Calculated results with some random noise added

formula & space group & case & functional & remark & result \\
\hline
hafnon, HfSiO4 & - & Al_Si-N_O complex & approximate HSE06 & - & binding energy (positive if they attract) (Al_Si(-1) + N_O(+4) → Al_Si–N_O(+3)) 3.9 eV \\
HfZrO4 & Pc & La on the Zr sublattice next to La substituting for Hf, an ordered alloy & approximate HSE06 & - & binding energy for La_Hf(-1) + La_Zr(-1) → La_Hf–La_Zr(-2) 0.33 eV \\
polar orthorhombic HfO2 & Pca21 & C on O's site next to C on O's site & approximate HSE06 & C_O–C_O(+4) may not be converged; a level of C_O–C_O may be missing & charge-conserving binding energy for C_O(+2) + C_O(+2) → C_O–C_O(+4) 4.39 eV \\
silicon & - & B on Si's site next to N on Si's site & approximate HSE06 & - & binding energy of the -1 complex -0.18 eV \\
zinc-blende GaAs & F-43m & empty As lattice site with a single Si atom replacing As as its nearest neighbour & approximate HSE06 & v_As can rearrange into a lower defect & association energy for Si_As(-1) + v_As(+1) → Si_As–v_As(0) -0.17 eV \\
corundum (Al2O3) & - & Cl_O-Ge_Al pair & approximate HSE06 & - & binding energy of the -1 complex 2.07 eV \\
wurtzite ZnO & - & one Li atom in place of a host Zn atom and Ga at a site normally held by Zn on neighbouring sites & approximate HSE06 & Li_Zn probably holds its hole too weakly here & binding energy (positive if they attract) (Fermi level at mid-gap) 0.52 eV \\
alpha-quartz SiO2 & - & C on Si's site next to S on O's site & approximate HSE06 & C_Si–S_O(-2) can rearrange into a lower defect; some electrons of C_Si–S_O(-2) may be the host's own; C_Si–S_O can rearrange into a lower defect; the host may rearrange around C_Si–S_O(-2); some electrons of C_Si(-2) may be the host's own; the host may rearrange around C_Si(-2) & complex binding energy for total charge -2 1.21 eV \\
monoclinic ZrO2 & - & one Ca atom in place of a host Zr atom directly beside La occupying one Zr site & approximate HSE06 & - & binding energy of the -3 complex -0.25 eV \\
β-Si3N4 & - & oxygen atom at an interstitial site beside phosphorus replacing a silicon atom & approximate HSE06 & - & E_B (neutral) 3.44 eV \\
4H-SiC & P63mc & Be on Si's site next to Be on Si's site & approximate HSE06 & Be_Si–Be_Si can rearrange into a lower defect & binding energy for E_F pinned at mid-gap -1.08 eV \\
β-Ga2O3 & - & 1NN complex of the Ga monovacancy with Zn substituting for Ga & approximate HSE06 & Zn_Ga–v_Ga can rearrange into a lower defect; v_Ga can rearrange into a lower defect & binding energy of the neutral pair 0.69 eV \\